Calculated results with some random noise added

[approximate hybrid DFT (HSE06)] beta-gallium(III) oxide, H_i-v_Ga (remark: v_Ga–H_i(+2) can rearrange into a lower defect; the host may rearrange around v_Ga–H_i(+2); the host may rearrange around v_Ga–H_i(+1); v_Ga–H_i can rearrange into a lower defect): (2+/+) double donor level below the conduction band = 3.55 eV
[approximate hybrid DFT (HSE06)] m-hafnia, Nb_Hf-C_O: (2−/3−) triple acceptor level above the valence band = 5.4 eV
[approximate hybrid DFT (HSE06)] diamond cubic Si (space group Fd-3m), S on Si's site next to interstitial Ni (remark: S_Si–Ni_i(-1) has rearranged away from the named sites; S_Si–Ni_i(-2) has rearranged away from the named sites; at or just beyond a band edge in HSE06): (−/2−) double acceptor level above the valence band = 0.82 eV
[approximate hybrid DFT (HSE06)] 4H-SiC (space group P63mc), Cl on C's site next to a vacancy of C (remark: Cl_C–v_C(0) has rearranged away from the named sites): pair binding energy (positive if bound) for Cl_C^{0} + v_C^{0} -> (Cl_C-v_C)^{0} = 2.74 eV